crystal, symmetry, case, method, ionization potential (IP) [eV]
GeO2, C2/c, (110) surface, ML-r2SCAN, 8.30
ordered GaAs0.5P0.5, No. 160, (11-20) surface, ML-r²SCAN+rVV10, 5.35
LiAlC, P63mc, (10-10) surface, ML-r2SCAN, 2.70
KLaO2, No. 166, (10-14) surface, ML-r2SCAN, 3.75
RaZnO2, No. 140, (1 1 4) surface, ML-r2SCAN, 3.77
Sr3LaRhO6, No. 167, (01-12) surface, ML-r2SCAN, 2.65
yttrium oxyborate, No. 2, (1 1 0) surface, ML-r2SCAN, 5.81
Bi2ZrO5, No. 5, (0 0 1) surface, ML-r²SCAN+rVV10, 5.17
NaCuTe, No. 129, (0 0 1) surface, ML-r²SCAN+rVV10, 2.88
Fr5KF10, No. 65, (0 1 0) surface, ML-r2SCAN, 5.79
MgNiZrO4, No. 1, (1 0 0) surface, ML-r²SCAN+U, 5.76
RaNb2O6, No. 14, (0 0 1) surface, ML-r2SCAN, 6.04
NaZnAs, No. 129, (0 0 1) surface, ML-r2SCAN, 2.52
SrGa2P2, No. 194, (10-12) surface, ML-r²SCAN+rVV10, 3.36
MgSrBr4, No. 10, (0 0 1) surface, ML-r²SCAN+rVV10, 7.63
Ag2P4S9, Amm2, (100) surface, ML-r2SCAN, 5.97